Estimates, from a fitted model

For each compound: ML-estimated band gap [electron-volts]; ML-estimated thermal conductivity k [W/(m K)]
AuGeNaS3 2.46 0.87
KNdCdSe3 (potassium neodymium cadmium selenide) 2.44 1.12
Ga0.95Sb0.9Te0.1Hg0.05 0.66 4.77
Tl3PO3 2.51 0.90
Ce0.79Gd0.21O2 (cerium gadolinium oxide) 3.14 6.9
Tb3ErH12 (terbium erbium hydride) 2.32 3.89
Ca0.999Eu0.01ClI0.991 6.23 1.53
Ag3VSe4 (silver vanadium selenide) 1.06 0.75
Cs1.71Ag0.29ZnGeSe4 2.14 0.52
HLi0.9Rb2.1Se 3.47 1.07
Si3B2.7825N0.9275O0.22 1.67 22.1
HoCsSiTeSe3 2.19 0.67
P3H15Cl2O12 7.22 1.29
Pb0.98Cd0.02Te0.6Se0.35S0.05 0.31 0.99
Cd0.12Mn0.88Se 2.68 2.22
Mn0.08Fe0.92Pb2C6N6 3.65 1.92
YTlSe2 1.54 1.19
Sr2ZnPb2S2O2 1.86 0.99
Al3CuTe5 (aluminum copper telluride) 2.09 3.70
Ca3V2(TeO4)4 3.08 1.46
AgGeBiS3 1.37 0.398
LiCoSe2 (lithium cobalt selenide) 0.62 2.77
Y2EuSnO6 2.76 3.03
Lu0.67Yb0.33VO4 (lutetium ytterbium vanadium oxide) 3.61 4.90